Rough figures, taken from calculations and perturbed at random

Formula; Symmetry; System; Functional; Remark; Result
monoclinic ZrO2; -; Nb in place of one Zr atom beside Ga replacing a Zr atom; approximate HSE06; the host may rearrange around Ga_Zr–Nb_Zr(+2); location of ε(+2/+1) above the valence band edge 0.44 eV
CuAu-I ordered InGaAs2; P-4m2; substitutional Si on the Ga site in the first coordination shell of a vacancy on the Ga sublattice, an ordered alloy; approximate HSE06; "Si_Ga–v_Ga(-2) can rearrange into a lower defect; Si_Ga–v_Ga can rearrange into a lower defect"; transition level above valence band (-1/-2) 0.25 eV
monoclinic HfO2; -; Mg_Hf substitution paired with substitutional Y on the Hf sublattice; approximate HSE06; "the host may rearrange around Mg_Hf–Y_Hf(+2); the host may rearrange around Mg_Hf–Y_Hf(+1)"; thermodynamic charge transition level (+2/+1) from the valence band 0.47 eV
zircon-type HfSiO4; -; F on O's site next to Y on Hf's site; approximate HSE06; -; transition level above valence band (+1/0) 0.02 eV